Properties predicted by machine learning for known or invented materials:

| Formula | Space group | Theory | Remark | Result |
|---|---|---|---|---|
| rhombohedral La3Pd7Zn2 | R-3m | ML-r²SCAN | - | resistivity times mean free path along best axis 15.3 ×10⁻¹⁶ Ω m² |
| KSr3Ir8 | R3m | ML-r²SCAN | - | interband ε2 (5 eV) 5.40 |
| rhombohedral WAs2Te2 | R3m | ML-r²SCAN shifted to the HSE06 gap + SOC | - | onset of direct absorption at 1 per μm 1.13 eV |
| R3m InSe(0001)/Ibam SiSe2(110) | - | ML-r²SCAN+rVV10 with HSE06 band edges | - | conduction offset (film less substrate) -0.88 eV |
| orthorhombic HfPtNi2 | Cmcm | ML-r²SCAN | - | formation energy with spin-orbit coupling -0.72 eV/atom |
| monoclinic Sr3Gd3Si4Ni7P4Pd7 | C2/m | ML-r²SCAN | - | Young's modulus 139 GPa |
| orthorhombic C8H6CdBr2N4 | Cmcm | ML-r²SCAN + SOC | - | valence spin splitting coefficient α 0.0000 eV Å |
| monoclinic Y2BiTePdSO8 | P21/m | ML-r²SCAN + SOC | - | r2SCAN gap with the coupling 0.54 eV |
| monoclinic C7H5ClO2Os | P21/c | ML-r²SCAN+rVV10 shifted to the HSE06 gap | - | Abbe number 20.2 |
| tetragonal Pr2MnIr3Si4 | P-4m2 | ML-r²SCAN | 4f moments left out | largest spin moment within a sphere 3.39 μB |
| cubic CsFe4Sr12 | Im-3 | ML-r²SCAN | - | cohesive energy 2.26 eV/atom |
| monoclinic Th3Be6Co7Ni10 | P2/m | ML-r²SCAN | - | interband ε2 (2 eV) 23.6 |